At the ML-DFT-r2SCAN level, Fe4Ni4W5 (I4/m) shows an estimated band gap of 0.00 eV.

According to ML-DFT-r2SCAN, Ti16Nb3Zn2Pd9Rh12 (Cc) has a modulus of elasticity in shear of 59 GPa.

According to ML-DD-RSH-CAM, Va_O in holmium vanadate (P3m1) (remark: further charges may be stable; 4f levels left out) has a donor level (+1/0) above Ev of 4.97 eV.

At the ML-r²SCAN+rVV10 level, C8H12FeNa2N12 (R-3) (remark: without LO-TO splitting) shows a highest Γ-point phonon frequency of 3615 cm⁻¹.

At the ML-DFT-r2SCAN level, Pd3Sn2Ge (P21/c) shows a bulk modulus K of 116 GPa.

At the ML-r²SCAN with HSE06 band edges level, Va_Cu in Cu3Bi4S3Br3 (Pnma) (remark: further charges may be stable) shows an acceptor ionization energy (0/-1) of 0.10 eV.

According to ML-DFT-r2SCAN, a Sn3W/HfSiO4 stack (remark: a learned potential made the glass) has a rigid work of separation of 0.23 J/m².

According to ML-DFT-r2SCAN, Va_Sr^0 in SrPd2P (P21/m) (strontium chemical potential at its upper limit) has a formation energy of 3.67 eV.